Compound	Space group	System	Functional	Remark	Result
GaN with an amorphous Sn₀.₅Mg₀.₅O₀.₉₁N₀.₃₉ overlayer	-	-	ML-r2SCAN with hybrid band edges	a learned potential made the glass; this method failed a lab check	conduction band offset of Sn₀.₅Mg₀.₅O₀.₉₁N₀.₃₉ with respect to GaN -0.80 eV
hexagonal Ir₈GeSi₇	P6/mmm, hexagonal	Ge and Si on each other's sites, charge: 0	ML-r2SCAN meta-GGA	-	formation energy of a close antisite pair -0.18 eV
cubic SbAlO₃	Pm-3m, cubic	-	ML-r2SCAN meta-GGA	-	modulus of rigidity 114 GPa
amorphous Pb65Sr35 oxide	-	-	ML-r2SCAN+rVV10	a learned potential made the glass	formation energy E_f -1.76 eV per atom